# ML estimates for known or invented materials

At the ML-DFT-r2SCAN level, Au17N18PZr36 in No. 187 shows a heat of formation of -1.25 eV atom⁻¹.